MgMn2Br6 (space group I41/amd, No. 141) by ML-r²SCAN+U+rVV10 -> electron band mass 1.99 m_e
Sn2ZnGeS4 (space group P1) by ML-r2SCAN meta-GGA -> electron band mass 0.43 m_e
Mg3ZnCl8 (space group R-3m, No. 166) by ML-r²SCAN+rVV10 -> electron band mass 0.53 m_e
Co4Bi2B3O14 (space group Ama2, No. 40) by ML-r²SCAN+U -> electron band mass 5.7 m_e
Rb2SBr2F4 (space group I4/m, No. 87) by ML-r²SCAN+rVV10 -> electron band mass 1.05 m_e
SrZn15S16 (space group Pm) by ML-r²SCAN+rVV10, without spin-orbit coupling, over all directions -> electron band mass 0.229 m_e
C15H10O2 (space group P-1, No. 2) by ML-r²SCAN, without spin-orbit coupling, over all directions -> electron band mass 6.1 m_e
Rb2NaAs (space group P63/mmc) by ML-r²SCAN+rVV10 -> electron band mass 0.154 m_e
Rb4GeSiS6 (space group Cm) by ML-r²SCAN+rVV10 -> electron band mass 1.53 m_e
Cd3VBi2O9 (space group P-1) by ML-r2SCAN meta-GGA -> electron band mass 4.5 m_e
Zn4Ga6O12S (space group I-43m, No. 217) by ML-r2SCAN meta-GGA -> electron band mass 0.30 m_e
MgTi3NbSe5O17 (space group I4/m) by ML-r²SCAN+U -> electron band mass 3.9 m_e
Se9H11V3O2 (space group Cc, No. 9) by ML-r²SCAN+rVV10 -> electron band mass 9.0 m_e
C17H10F4N2 (space group P-1, No. 2) by ML-r²SCAN+rVV10 -> electron band mass 6.3 m_e
Sr8H7Cl3O2 (space group P-1, No. 2) by ML-r²SCAN+rVV10 -> electron band mass 1.42 m_e
NaCeAgTe3 (space group Cmcm, No. 63) by ML-r²SCAN+rVV10 -> electron band mass 28 m_e
Nd4PoTe2N2 (space group R3, No. 146) by ML-HSE06 with spin-orbit coupling where it matters, over all directions -> electron band mass 0.72 m_e
KThF6 (space group P2/c, No. 13) by ML-r²SCAN+rVV10 -> electron band mass 34 m_e
Cu2ZrSe3 (space group P21/m, No. 11) by ML-r²SCAN+rVV10 -> electron band mass 0.78 m_e
Ca5Ga7Ge2SbO22 (space group P321, No. 150) by ML-r2SCAN meta-GGA -> electron band mass 0.40 m_e
CsKRh2Br8 (space group P-1, No. 2) by ML-r²SCAN+U+rVV10 -> electron band mass 2.9 m_e
P5H4O3 (space group P21/c, No. 14) by ML-r²SCAN+rVV10 -> electron band mass 2.00 m_e
Ra(BrO3)2 (space group P2221, No. 17) by ML-r2SCAN meta-GGA -> electron band mass 3.3 m_e
CrV5O12 (space group C2, No. 5) by ML-r²SCAN+U -> electron band mass 4.3 m_e